Estimated by a model fitted to DFT

ML-r2SCAN+rVV10 gives P-6m2 MoP(0001) on R-3m NaInSe2(10-14) (remark: this method failed a lab check: work of separation) a work of interfacial separation of 2.5 J/m².

ML-r2SCAN+rVV10 predicts that Pd(111) on In2O3(01−12) (corundum structure) (remark: this method failed a lab check: a work of adhesion's change between two substrates) has a work of separation (WoS) of 1.8 J/m².

ML-r2SCAN+rVV10 predicts that the rhombohedral NaTmS2 (0001)/ε-GaSe (0001) interface has a work of interfacial separation of 0.29 J/m².

ML-r2SCAN+rVV10 gives P-62m TaN(10-10) on Pnma ZrPtGe(001) a work of interfacial separation of 3.4 J/m².

ML-r2SCAN+rVV10 predicts that the MAX-phase Zr2InN (0001)/rhombohedral B13C2 (0001) interface has a work of interfacial separation of 5.16 J/m².

ML-r2SCAN+rVV10 predicts that the tetragonal NbAs (001)/cubic CaO (100) interface (remark: this method failed a lab check: work of separation) has a work of interfacial separation of 2.68 J/m².

ML-r2SCAN+rVV10 gives the hexagonal Dy (10-10)/rhombohedral RbLaO2 (10-14) interface (remark: this method failed a lab check: work of separation) a work of interfacial separation of 0.96 J/m².

ML-r2SCAN+rVV10 predicts that the cubic TiIr3 (100)/tetragonal Ga2AsP (112) [zincblende (110)] interface (remark: this method failed a lab check: work of separation) has a work of interfacial separation of 3.44 J/m².

ML-r2SCAN+rVV10 predicts that Pnnm FeSe2(101) on Fd-3m MgAl2O4(100) has a work of interfacial separation of 1.36 J/m².

ML-r2SCAN+rVV10 predicts that P4/mmm FeNi(100) on C2/m Ni3Sn4(20-1) has a work of interfacial separation of 3.09 J/m².

ML-r2SCAN+rVV10 predicts that the spinel Mg2GeO4 (110)/orthorhombic Sc2Te3 (001) interface has a work of interfacial separation of 1.45 J/m².

ML-r2SCAN+rVV10 gives P63/mmc Ta2GaC(0001) on R-3c LaAlO3(0001) (remark: this method failed a lab check: work of separation) a work of interfacial separation of 1.26 J/m².

ML-r2SCAN+rVV10 gives the bcc W (110)/orthorhombic Fe3Al2Si4 (001) interface a work of interfacial separation of 4.38 J/m².

ML-r2SCAN+rVV10 gives CuZn(110) on B-ended YB2(0001) (aluminium diboride structure) (remark: this method has passed no lab check, and failed one on pairs that react) a work of separation (WoS) of 3.99 J/m².

ML-r2SCAN+rVV10 predicts that the cubic Fe (100)/B2 HoRh (110) interface has a work of interfacial separation of 3.29 J/m².

ML-r2SCAN+rVV10 predicts that the cubic AlP (110)/tetragonal RbAgO (110) interface has a work of interfacial separation of 0.48 J/m².

ML-r2SCAN+rVV10 gives the tetragonal Bi2OS2 (001)/orthorhombic RbO (013) interface a work of interfacial separation of 0.22 J/m².

ML-r2SCAN+rVV10 predicts that Pnma Rb2ZnCl4(001) on P63/mmc MgMoN2(10-12) has a work of interfacial separation of 0.37 J/m².

ML-r2SCAN+rVV10 predicts that the tetragonal AlInAs2 (112) [zincblende (110)]/tetragonal Na2HgO2 (001) interface has a work of interfacial separation of 0.37 J/m².

ML-r2SCAN+rVV10 predicts that Au (001) on top of orthorhombic perovskite-structured SrSnO3 (001) (remark: this method failed a lab check: a work of adhesion's change between two substrates) has a work of separation (WoS) of 1.24 J/m².

ML-r2SCAN+rVV10 gives Im-3m Ta(111) on C2/m Pt3Si(11-1) a work of interfacial separation of 5.06 J/m².

ML-r2SCAN+rVV10 gives the α-V2C (110)/orthorhombic Mo2C (010) interface a work of interfacial separation of 5.68 J/m².

ML-r2SCAN+rVV10 predicts that the tetragonal ZnF2 (110)/orthorhombic Ca2SnO4 (101) interface has a work of interfacial separation of 1.2 J/m².

ML-r2SCAN+rVV10 predicts that the scheelite-type SrZnF4 (001)/cubic SiGe (110) interface has a work of interfacial separation of 0.57 J/m².

ML-r2SCAN+rVV10 gives V(110) on HfSi2(101) (C49 structure) (remark: this method has passed no lab check, and failed one on pairs that react) a work of separation (WoS) of 3.94 J/m².

ML-r2SCAN+rVV10 gives Pm-3m ScAl3(110) on P63/mmc NiSb(10-11) a work of interfacial separation of 2.95 J/m².

ML-r2SCAN+rVV10 predicts that the rhombohedral BaSnF6 (10-10)/rhombohedral BaTiF6 (10-10) interface has a work of interfacial separation of 0.91 J/m².

ML-r2SCAN+rVV10 predicts that the cubic ZrIr3 (111)/tetragonal Ni2B (110) interface has a work of interfacial separation of 4.43 J/m².

ML-r2SCAN+rVV10 gives the tetragonal Ni3P (110)/cubic YZn (110) interface a work of interfacial separation of 2.97 J/m².

ML-r2SCAN+rVV10 gives the bcc Cs (110)/orthorhombic BaCu2Se2 (001) interface (remark: this method failed a lab check: work of separation) a work of interfacial separation of 1.06 J/m².

ML-r2SCAN+rVV10 gives the orthorhombic SrRuO3 (010)/tetragonal CuAu (001) interface a work of interfacial separation of 3.01 J/m².

ML-r2SCAN+rVV10 predicts that the cubic GaP (100)/cubic SrS (100) interface has a work of interfacial separation of 0.62 J/m².